Machine-learning estimates for known or invented materials (not simulated directly):

formula & symmetry & case & functional & remark & result \\
\hline
CaSnI4 & P2/m & - & ML-r2SCAN+rVV10 & - & predicted E_gap 2.57 eV \\
bismuth monotelluride (BiTe) & P-3m1 & (0001) surface plane & ML-RPBE & - & RPBE E_ad(H2O) 0.10 eV \\
Ba3BiSnO4(201) surface & C2/m & - & ML-r²SCAN & - & specific surface energy 0.45 J/m^2 \\
K4Ga2S5(012) surface & P21/c & - & ML-r²SCAN & - & specific surface energy 0.28 J/m^2 \\
S24H26Ti2O2Si2 & P-1 & - & ML-r2SCAN+rVV10 & - & heat of formation -0.52 eV atom⁻¹ \\
film of Pb(001) on MgF2(110) & - & - & ML-r2SCAN+rVV10 with HSE06 band edges & - & φ_Bn 2.34 eV \\
manganese silicide (MnSi) & Cmcm & - & ML-r²SCAN & - & mean linear CTE at 300 K 11.1 ppm/°C \\
a-Si21.7Al11.4Y5O49.5N12.4 & - & - & ML-r²SCAN & a learned potential made the glass & predicted energy gap including band tails 3.73 eV \\
amorphous SiO2/HfO2 stack with an oxide layer whose cations are 75% ytterbium and 25% dysprosium & - & - & ML-r²SCAN & a learned potential made the glass; this method failed a lab check; the HfO2 is largely crystalline & threshold voltage shift ΔV_th -0.300 V \\
ScTi3C3(110) surface & C2 & - & ML-r²SCAN & - & specific surface energy 2.31 J/m^2 \\
GaGeP & P3m1 & Ga and Ge on each other's sites, charge: 0 & ML-r²SCAN & - & E_f (close antisite pair) 0.35 eV \\
CsBi(SO4)2 & P-3 & - & ML-r²SCAN & - & effective mass of a hole (m*_h) 7.7 mₑ \\
ZrRuSe & F-43m & O substitutional on Se (O_Se), Δμ at the growth limit of lowest defect ΔH_f & ML-r2SCAN+rVV10 with HSE06 band edges & further charges may be stable & E_form (E_F at midgap) 4.64 eV \\
BaRu4P12 & C2/m & - & ML-r²SCAN & - & plasma frequency 1.62 eV \\
Ca3Pb4Se7 & R-3m & - & ML-r²SCAN & - & effective mass of electrons 0.271 mₑ \\
Y2BiGaS6(20-1) surface & P21/m & - & ML-r2SCAN+rVV10 & - & valence band maximum below the vacuum level 5.96 eV \\